# Predictions of a model fitted to DFT (not simulated directly)

Compound  Symmetry  Functional  Result
Si4TeSe4S3  P213  ML-HSE06  electronic permittivity 4.3
Y4ScAl3Ir4SO17  Pc  ML-r²SCAN  electronic permittivity by r2SCAN 5.8
In6WO12  Fd-3m  ML-HSE06, on the structure from r²SCAN  electronic permittivity in HSE06 4.5
Cs2K2Rb2YScI12  P-3m1  ML-HSE06  electronic permittivity 3.1
NaBaH2F  Pnma  ML-HSE06  electronic permittivity 3.0
ZrCrSbO6  P-1  ML-HSE06  electronic permittivity 4.4
Sm2AlCrFe2Sn2O12  P1  ML-HSE06  electronic permittivity 4.4
Ca3MgSb2N6  P21/m  ML-r²SCAN  electronic permittivity by r2SCAN 6.0
CsYS2  R-3m  ML-r²SCAN+rVV10 and HSE06  electronic permittivity 4.5
CsDy2Cu3S5  Cmcm  ML-r²SCAN  electronic permittivity by r2SCAN 6.9
Rb2UTeO7  P21/c  ML-r²SCAN  electronic permittivity by r2SCAN 3.5
Ho2Cu(SO4)2(PoO3)2  P-1  ML-HSE06  electronic permittivity 3.5